# Output of a DFT surrogate (not calculations)

We ran ML-r2SCAN+rVV10 with HSE06 band edges on monolayer WS2 supported on ZrN(100) (remark: this method failed a lab check) and found that its Schottky barrier height for electrons is 0.20 eV.